Mn2CrNbO6 [R3], at 300 K / ML-r2SCAN+U / isotopically pure lattice thermal conductivity: 6.6 W/m-K
Zn3Sc on amorphous ZrO2 / ML-r2SCAN meta-GGA (remark: a learned potential made the glass) / work of separation with slabs frozen at the interface geometry: 2.62 J/m^2
CaF₆Zr [Fm3̄m, cubic], F vacancy (V(F)) / ML-DD-RSH-CAM (remark: further charges may be stable) / ε(0/-) − Ev: 9.34 eV
AsLiSe₄Zn [I4̄, tetragonal], (100) facet / ML-r2SCAN meta-GGA / VBM depth below vacuum: 5.91 eV
CoGeNaS₄Tl [I4̄, tetragonal], neutral Ge vacancy (V(Ge)), Ge-rich chemical potentials / ML-r2SCAN+rVV10 / E_f: 3.12 eV
Er6Ni2Ga [Immm] / ML-r2SCAN meta-GGA (remark: 4f levels left out) / estimated bandgap energy: 0.00 eV
Al₁₂Ca₂LaPt₈ [R3, rhombohedral] / ML-r2SCAN meta-GGA / bulk resistivity at room temperature: 28.8 micro-ohm cm
amorphous Se₀.₅₉Te₀.₄₁ / an ML model of a learned potential / density ρ: 4.93 g/cm3
NiSi₂(110)–1L ZrS₂ interface / ML-r2SCAN+rVV10 / unrelaxed interfacial cleavage energy: 0.39 J/m^2
Hf [P6/mmm, hexagonal], isolated Mo solute atom / ML-r2SCAN meta-GGA / solution energy relative to the elemental solute: 1.03 eV
Ba₃Ir₂O₉Ti [P6₃/mmc, hexagonal] / ML-r2SCAN meta-GGA (remark: without LO-TO splitting) / highest-frequency Γ mode without LO–TO splitting: 757 cm⁻¹
O₈Pb₂TiZr [P2/c, monoclinic], (010) facet / ML-r2SCAN meta-GGA / VBM depth below vacuum: 7.29 eV
Ti10Fe8PdRu [P4/nmm] / ML-r2SCAN meta-GGA / bulk modulus K: 168 GPa
GeRhTa [F4̄3m, cubic] / ML-HSE06, on the structure from r2SCAN / ion-clamped dielectric constant from the HSE06 hybrid functional: 16.2
AgLaMgSTe₂ [Cmcm, orthorhombic], Ba incorporated on the Mg sublattice (Ba(Mg)) / ML-r2SCAN+rVV10 with HSE06 band edges (remark: further charges may be stable) / ε(+/0) − Ev: 0.02 eV
Ba₃O₉Sc₄ [R3̄m, rhombohedral], Cl incorporated on the O sublattice (Cl(O)) / ML-r2SCAN with HSE06 band edges (remark: further charges may be stable) / ε(+/0) − Ev: 4.34 eV
Na₂NpSbSe₄ [P2/m, monoclinic] / ML-r2SCAN+rVV10 / hole mass: 2.00 m_e
La14YNp3In22 [P63/m], (0001) surface / ML-r2SCAN meta-GGA / electron work function: 3.22 eV
β-AlGaO₃/β-Ga₂O₃ interface (substrate: β-Al₁.₂₅In₀.₂₅Ga₀.₅O₃(001)) / an ML model of a dielectric-dependent hybrid with spin–orbit coupling (remark: this method failed a lab check) / conduction band offset of β-Ga₂O₃ with respect to β-AlGaO₃: -0.96 eV
BCTaV [Cmcm, orthorhombic], C vacancy (Vac(C)) diffusion, path: the easiest / ML-r2SCAN on a learned potential's paths / activation energy for migration: 3.52 eV
Ba6Hf5TiO18 [Cmmm] / ML-HSE06 hybrid DFT (remark: without LO-TO splitting) / highest-frequency Γ mode without LO–TO splitting: 822 cm⁻¹
BiFr₂Na [P6₃/mmc, hexagonal] / ML-HSE06 hybrid DFT / estimated bandgap energy: 0.24 eV
AsCa₂Ga₂O₁₀V [P2₁, monoclinic] / ML-r2SCAN+U / shear modulus: 48.5 GPa
bilayer ZnIn₂Te₄ (space group 186) / ML-r2SCAN+rVV10 (remark: this method failed a lab check) / work of adhesion: 0.282 J/m^2